C4H14Br4N2Pd [P21/c]; ML-r2SCAN; hole mass 2.02 m_e
LiHgRhF6 [P-31c]; ML-r2SCAN; hole mass 9.8 m_e
ScCuH5Se3O5 [P-1]; ML-r2SCAN; hole mass 5.4 m_e
Si32Ge32Pt [R-3m]; ML-r2SCAN; hole mass 0.317 m_e
Na2AgAsCl6 [R3]; ML-r2SCAN+rVV10; hole mass 1.29 m_e
AgScSi2O6 [C2/c]; ML-r2SCAN; hole mass 6.9 m_e
C26H26S2 [P-1]; ML-r2SCAN+rVV10; hole mass 4.8 m_e
SnP4O12 [P21]; ML-r2SCAN+U; hole mass 15.4 m_e
Dy3AgGeSe7 [P63]; ML-r2SCAN; hole mass 0.90 m_e
CuNbO3(CO2) [P21]; ML-r2SCAN+rVV10; hole mass 10.1 m_e
BaNbO2P [P-1]; ML-r2SCAN; hole mass 1.46 m_e
CsK2Y(PO4)2 [P-3m1]; ML-r2SCAN+rVV10, averaged at 300 K; ⟨mh*⟩ 4.8 m_e
YCrPaO6 [P312]; ML-r2SCAN; hole mass 4.1 m_e
AuInS2 [P2/c]; ML-r2SCAN; hole mass 0.53 m_e
Ni3PdSeSO9 [P-1]; ML-r2SCAN; hole mass 7.5 m_e
Rb2Tl3InBr6 [C2/m]; ML-r2SCAN+rVV10; hole mass 1.40 m_e
Y2Ni2O5 [P42/m]; ML-r2SCAN+U; hole mass 7.2 m_e
KTi4Cl11 [P1]; ML-r2SCAN+U+rVV10; hole mass 8.9 m_e
La3Mn2O7 [P21]; ML-r2SCAN+U; hole mass 1.91 m_e
monazite-type AmPO4; ML-r2SCAN; hole mass 16.7 m_e
Cs4CaMg4AsF11 [P4/nmm]; ML-r2SCAN; hole mass 1.68 m_e
CsCo3O6 [C2/m]; ML-r2SCAN+U; hole mass 3.3 m_e
Sr7Ti3As2O18 [P-1]; ML-r2SCAN; hole mass 4.0 m_e
K2Al2O(AsO4)2 [P-1]; ML-r2SCAN; hole mass 8.8 m_e
Sr4La3BiTe7 [Pmna]; ML-r2SCAN+rVV10; hole mass 0.50 m_e
Ba2GdMn4FePbO15 [P63mc]; ML-r2SCAN+U; hole mass 5.7 m_e
Na2MgSnSe4 [P-1]; ML-r2SCAN; hole mass 1.30 m_e
BaFeNpO5 [C2/c]; ML-r2SCAN+U; hole mass 5.0 m_e
TlCoSnCl6 [P312]; ML-r2SCAN+U+rVV10; hole mass 2.14 m_e
Mg2NiTa2O8 [Pnma]; ML-r2SCAN; hole mass 5.1 m_e
Cs2BeI4 [Pnma]; ML-r2SCAN+rVV10; hole mass 1.74 m_e
YOsO4 [P42/n]; ML-r2SCAN; hole mass 4.8 m_e